Learned estimates of DFT results for real and hypothetical materials (not first-principles results):

Within ML-HSE06, Br6F6Ga2SnZn (P21/c) is found to have a predicted electronic band gap of 3.28 eV.
Within ML-DD-r2SCANH with spin-orbit coupling, Ag3CuLi4Mg2Sb6Tm2 (P-1) (remark: 4f levels left out) is found to have a predicted electronic band gap of 0.48 eV.
Ca5P6Sn2 (Pbam) was studied in ML-DD-r2SCANH with spin-orbit coupling, where its predicted electronic band gap equals 1.27 eV.
Within ML-HSE06, Cu30K3N6O35Zr6 (P42/mmc) is found to have a predicted electronic band gap of 0.43 eV.
Within ML-HSE06, CaInAlO4 (P21/c) is found to have a predicted electronic band gap of 4.39 eV.
Within ML-HSE06, CaGe3Mg2O18W3 (P21) is found to have a predicted electronic band gap of 4.47 eV.
Within ML-HSE06, As14CrCs8O4 (C2) is found to have a predicted electronic band gap of 1.19 eV.
Within ML-DD-r2SCANH with spin-orbit coupling, YPdRuO5 (P21/c) is found to have a predicted electronic band gap of 1.18 eV.